Properties predicted by machine learning (not first-principles results)

ML-r2SCAN with HSE06 band edges run on NaLaGa4S8 (#70), In substituting for La (remark: further charges may be stable) finished: (1+/0) CTL above the VBM = 0.54 eV
ML-r2SCAN+rVV10 run on orthorhombic PbCl2(100) on top of rhombohedral MgPSe3(0001) (remark: this method failed a lab check) finished: W_sep = 0.20 J/m²
ML-RPBE run on InVPu2O8 (#14), (100) facet finished: DFT (RPBE) adsorption energy for H* = -0.74 eV
ML-r2SCAN with HSE06 band edges run on ZnGeAsP (#9), Al substituting for P, growth conditions giving the lowest defect formation energy (remark: further charges may be stable) finished: formation energy with the Fermi level at midgap = 2.16 eV
ML-r2SCAN with hybrid band edges run on a-HoN in contact with InGaAs2 (remark: a learned potential made the glass; this method failed a lab check; 4f levels left out) finished: conduction band offset (insulator relative to the semiconductor) = 1.09 eV
ML-r2SCAN meta-GGA run on fcc Al, dilute solid solution of gold finished: enthalpy of solution from the pure element = -0.47 eV
ML-r2SCAN with HSE06 band edges run on Sr5Si3 on c-BN(001) (remark: this method failed a lab check) finished: electron Schottky barrier = 3.16 eV
ML-r2SCAN+rVV10 run on ZrTe2/BiOCl monolayer finished: unrelaxed interfacial cleavage energy = 0.21 J/m²
ML-r2SCAN+rVV10 run on non-crystalline Si4CN5 (2.338 g/cm3) (remark: a learned potential made the glass) finished: Young's modulus = 173 GPa
ML-r2SCAN meta-GGA run on ZrTaOs2 (#221) finished: elastic shear modulus = 80 GPa
ML-r2SCAN+rVV10 run on non-crystalline Si0.67Ca0.24B0.09O1.72 (remark: a learned potential made the glass) finished: E_form = -3.03 eV/atom
ML-r2SCAN+rVV10 run on ScGeAsO6 (#149) finished: elastic shear modulus = 113 GPa
ML-r2SCAN with hybrid band edges run on a-Zr0.6Ba0.4O1.6 in contact with WS2 monolayer (remark: a learned potential made the glass; this method failed a lab check) finished: conduction band offset (insulator relative to the semiconductor) = 3.05 eV
ML-HSE06 with spin–orbit coupling run on GaAs/In0.625Al0.375As0.9375P0.0625 heterostructure on a (110) Zn0.5Mg0.5Se substrate (remark: this method failed a lab check) finished: valence band step from the second layer to the first layer = 0.14 eV
ML-r2SCAN+D4 run on Cs2Ta6Te3Cl10 (#162) finished: bulk modulus = 25.0 GPa
ML-r2SCAN+rVV10 run on Y4Al4O11 (#1) finished: bulk modulus = 192 GPa